Task: estimate the ML-DFT-r2SCAN result for (Ca,Te)O_x-inserted amorphous SiO2/HfO2 (inserted cations: 50% Ca, 50% Te) (remark: a learned potential made the glass; this method failed a lab check; the HfO2 is largely crystalline).
Answer: threshold voltage shift -0.75 V

Task: estimate the ML-r2SCAN+D3 result for amorphous As22S20Se58 (remark: a learned potential made the glass).
Answer: predicted bandgap without tail states 1.7 eV

Q: What does ML-r2SCANh give for Hf2(CN2)Cl6 [No. 23]?
A: The ε_inf is 3.0.

Task: estimate the ML-r2SCAN+rVV10 result for Pm-3m YAg(100) on C2/m Ga2O3(100) (remark: this method failed a lab check).
Answer: work per unit area to separate the interface into two free surfaces 2.6 J/m2

Q: What does ML-r2SCAN+rVV10 give for the (130) BaLaGaTe3 surface [No. 63] (from the bulk band edges)?
A: The E_vac − E_VBM is 4.1 eV.

Task: estimate the ML-DFT-r2SCAN result for paired La-on-Ge and Ge-on-La antisites in La5Ge3 [No. 140] (charge: 0).
Answer: formation energy of a pair of neighbouring anti-site defects 2.8 eV

Task: estimate the ML-DFT-r2SCAN result for the Ni3Sn4/GaP (110) interface.
Answer: γ_int 0.9 J/m2

Task: estimate the ML-DFT-r2SCAN result for the (010) surface of VRu3Si [Cmcm].
Answer: surface formation energy 2.5 J/m2

Q: What does ML-r2SCAN+rVV10 give for InGa2Bi2 [No. 127]?
A: The G-modulus is 8 GPa.

Task: estimate the ML-r2SCAN+rVV10 with HSE06 band edges result for the Te (10-10)/tetragonal HfO2 (100) heterojunction.
Answer: VBO (Te − HfO2) 2.6 eV

Task: estimate the ML-r2SCAN on a learned potential's paths result for S diffusing interstitially in spinel MgZr2S4 (path: the easiest).
Answer: activation energy for migration 0.5 eV

Q: What does ML-r2SCAN and HSE06 give for SrCaCuO3 [No. 12]?
A: The static dielectric constant κ is 12.